About these data: all values are estimated by a machine-learned model of the named method and are neither calculated nor measured. Some random noise has been added.

System: the Mn_W substitutional defect adjacent to an extra F atom on the monolayer in monolayer WS2; functional: surrogate HSE06; neutral-pair binding energy (positive when the pair is more stable than its separate neutral parts): 1.6 eV.
With surrogate r2SCAN, the impurity-modified work of separation for the Sb(0001)/AlN(11-20) (wurtzite structure) interface after the addition of a sheet density of 8.4e14 N atoms per cm² (remark: not checked against measurements) is 0.3 J/m2.
The relaxed interfacial work of separation obtained with surrogate r2SCAN+rVV10 for an interface holding Mn impurities at 8.8e14 cm⁻² between CuAu(101) and rock salt-type TaC(001) (remark: this method has passed no lab check, and failed one on pairs that react) is 3.3 J/m2.
The predicted dopant segregation energy (positive if the dopant prefers the semiconductor interior to every interface site) for interstitial Cu in the interfacial region of V3Pd/Ge(110) (remark: an idealized interface), using surrogate r2SCAN, is -0.9 eV.
Within the surrogate HSE06 approximation, the pairwise binding energy for the Sb-on-Ga substitution with Pd at a site normally held by Ga as its nearest neighbour in GaAs (remark: all defects neutral) takes the value about 1.23 eV.
Note that the surrogate HSE06 complex binding energy (sum of the two neutral formation energies minus that of the neutral pair) for vanadium on the In sublattice and a single Cr atom replacing In side by side in crystalline InGaZnO4, with Ga and Zn ordered in rows is 0.3 eV.
What does surrogate HSE06 give for the binding energy (neutral pair relative to its separate neutral parts, positive if bound) of one S atom in an interstitial position paired with a single Zr interstitial at nearest-neighbour distance in AlAs (F-43m)? about 2.1 eV.
For a system consisting of Be occupying one Si site at an interface site in the amorphous Dy2O3/SiGe(001) stack (remark: an idealized interface; a learned potential made the glass), the surrogate r2SCAN segregation energy (dopant energy at the best interface site minus that inside the semiconductor) is -1.44 eV.
For a system consisting of the Zr(0001)/Hf-ended HfB2(0001) (aluminium diboride structure) boundary decorated with B at 11.8 atoms per nm² (remark: not checked against measurements), the surrogate r2SCAN work of separation after relaxation is 5.10 J/m².
We consider C-ended tungsten carbide-type WC(0001) covered first with 9.5e14 atoms/cm² of B and then with Ca(111) (remark: this method has passed no lab check, and failed one on pairs that react), for which the surrogate r2SCAN+rVV10 separation energy per unit area (after relaxation, impurity kept on the side that minimizes the energy) is 2.5 J/m2.
In surrogate HSE06, the neutral complex binding energy associated with zinc-blende ZnTe with the Na_i defect sitting right next to the Sb-on-Zn substitution is about 0.6 eV.
